Approximate values: calculated results with some random noise added.

For a-Mo0.33Si0.67/Si contact sample 3 with interstitial In in the film (site 2, neighbors: 1 Mo, 7 Si), the energy of segregation from the bulk at the approximate r2SCAN (VASP, relaxed, k points: 4, spin orbit: False) level of theory is -0.99 eV.
For the separation work for HfN(110) covered by Sn(100), the approximate r2SCAN+rVV10 value is about 1.94 J m⁻².
At the approximate r2SCAN+rVV10 with HSE06 band edges level, the barrier height Φ_Bn for orthorhombic MoO3(100) with a cubic FeCo(110) overlayer (remark: this method failed a lab check: a barrier's change between two metals on one substrate) is 0.02 eV.
Next is H as an interstitial at the interface of Ge on Si(001) (1.69×10¹⁴ per cm²), where approximate HSE06 puts the energy of segregation from the germanium interior to the interface at about -0.19 eV.
Approximate r2SCAN predicts the energy difference (Ge site in the 3rd atomic plane of Si0.25Ge0.75 minus main interface site) for S substituting for Ge or Si at the interface of Ge grown on Si0.25Ge0.75(001) (1.59×10¹⁴ per cm²) (remark: the alloy is an ordered stand-in) to be 0.00 eV.
Approximate r2SCAN+rVV10 | the monoclinic NbTe2(20-1)/α-Al(111) interface | ideal work of separation (W_sep) | about 0.57 J m⁻²
Using approximate HSE06, we find that the ε(+/0) − E_v for Ga_Zr–Ta_Zr in monoclinic ZrO2 is 0.2 eV.
For the Cu host with Ba solute at T = 650 K, the approximate r2SCAN grain-boundary segregation free energy ΔG_seg is about -2.3 eV.
Note that the approximate HSE06 binding energy E_b for neutral defects (energy released on pairing) for a defect pair of a substitutional vanadium impurity at the Si site and an interstitial F atom in 4H-SiC is about 1.8 eV.
Checked the approximate r2SCAN+rVV10 unrelaxed W_sep for 1L Bi2Se3 supported on Pt(111) and got 1.1 J m⁻².
The approximate r2SCAN+rVV10 functional places the ideal work of separation (W_sep) for the tetragonal Ba2SnO4(001)/cubic InAs(110) interface at about 0.40 J m⁻².
Within approximate r2SCAN, the metastable ε(3+/2+) − E_v for Be_Al–C_N in 2H-AlN comes to about 0.2 eV.
In this work, the rigid work of separation for a crystalline AgIr/amorphous ZrO2 gate stack, with 7 interfacial O atoms per nm² (remark: a learned potential made the glass) at the approximate r2SCAN level is about 2.19 J m⁻².
The approximate r2SCAN data give the ε(+/0) − E_v for La_Hf–Y_Zr in monoclinic HfZrO4 (Pc, monoclinic, an ordered alloy) (remark: the host may rearrange around La_Hf–Y_Zr(+1)) as about 0.22 eV.
The grain boundary segregation energy per defect that approximate r2SCAN (VASP, on a learned potential's structure, mesh ang: 32) assigns to a Σ5(310) Mo GB with C_i at site 1 is -2.4 eV.
